Surrogate-model predictions

Co2MnGa(110) [Fm-3m] deposited on NbPd3(001) [I4/mmm]
functional: ML-r2SCAN+rVV10
work of separation: 4.6 J/m²

Nb5Ge3(110) [I4/mcm] deposited on Ca2Al2O5(010) [Ima2]
functional: ML-r2SCAN+rVV10
remark: this method failed a lab check: work of separation
work of separation: 2.3 J/m²

P4/mmm NbIr(101) on Fm-3m Ir(111)
functional: ML-r2SCAN+rVV10
work of separation: 5.3 J/m²

LaNi2(111) [Fd-3m] deposited on ThGe(100) [Fm-3m]
functional: ML-r2SCAN+rVV10
work of separation: 1.9 J/m²